{"formula": "VS2Cl", "sg": "P4/n", "xc": "ML-r2SCAN+rVV10", "shear modulus of elasticity [GPa]": 14.9}
{"formula": "melt-quenched amorphous As₄₀Ga₂₇Se₃₃", "xc": "ML-r2SCAN+rVV10", "remark": "a learned potential made the glass", "mass density [g/cm³]": 4.82}
{"formula": "amorphous Se35Sb17Ge48", "xc": "ML-HSE", "remark": "a learned potential made the glass", "estimated electronic band gap ignoring tail states [eV]": 1.47}
{"formula": "RaIBr", "sg": "Pnma", "xc": "ML-r2SCAN+rVV10", "remark": "without LO-TO splitting", "top zone-centre optical mode [cm⁻¹]": 117}
{"formula": "BaTb2O4", "sg": "Pnma", "case": "Ba on Tb's site, in the growth that favours it most", "xc": "ML-r2SCAN with HSE06 band edges", "remark": "further charges may be stable", "formation energy with the Fermi level at midgap [eV]": 0.44}
{"formula": "Al₅Au₃O₁₂", "sg": "Ia3̄d", "case": "gold monovacancy (V_Au), in the growth that favours it most", "xc": "ML-r2SCAN with HSE06 band edges", "remark": "further charges may be stable", "formation energy with the Fermi level at midgap [eV]": 3.67}
{"formula": "Cs4Pu4Mg3RhS12", "sg": "Pna21", "xc": "ML-r2SCAN+rVV10", "shear modulus of elasticity [GPa]": 22.5}
{"formula": "Ni(111)/CaTiO₃(001)", "xc": "ML-r2SCAN+rVV10 with HSE06 band edges", "Schottky barrier Φn [eV]": 0.29}
{"formula": "stack of two GaOI monolayers", "xc": "ML-r2SCAN+rVV10", "remark": "this method failed a lab check", "reversible work of separation per unit interface area [J/m2]": 0.232}
{"formula": "amorphous Si45B29Zr20Co6 oxynitride with 6% N", "xc": "ML-r²SCAN", "remark": "a learned potential made the glass", "static relative permittivity": 6.57}
{"formula": "BeMg₃S₄", "sg": "P4̄3m", "xc": "ML-HSEsol", "estimated VBM–CBM gap [eV]": 4.45}
{"formula": "TaAg₃Se₄", "sg": "P4̄3m", "case": "at 300 K", "xc": "ML-r²SCAN", "lattice thermal conductivity κ_pure of isotopically pure material [W/(m·K)]": 1.67}